Surrogate-model predictions

SrTiO3, As in interstitial configuration in charge state -1, tetragonal | ML-predicted r2SCAN | migration energy: 1.12 eV
rock-salt MgO, interstitial H next to interstitial H | surrogate HSE06 | binding energy associated with H_i(+1) + H_i(+1) → H_i–H_i(+2): -0.08 eV